{"formula": "tetragonal Pd1 Rh1 Sn4", "sg": "P4/mmm, tetragonal", "xc": "ML-r²SCAN", "modulus of rigidity (G) [GPa]": 30.3}
{"formula": "orthorhombic Co1 Ge2 La3", "sg": "Pnma, orthorhombic", "xc": "ML-r²SCAN", "modulus of rigidity (G) [GPa]": 27.0}